Ga3Hf gate on amorphous SiO2 by ML-DFT-r2SCAN (remark: a learned potential made the glass) -> W_sep (unrelaxed) 0.24 J m⁻²